{"formula": "P63/mmc Ti2GaN(0001) on Fd-3m Si(100)", "xc": "ML-r2SCAN+rVV10", "remark": "this method failed a lab check", "work of separation [J/m²]": 3.93}
{"formula": "P42/mnm MgF2(110) on Fm-3m Ar(111), fit 4", "xc": "ML-r2SCAN+rVV10", "remark": "this method failed a lab check", "work of separation [J/m²]": 0.12}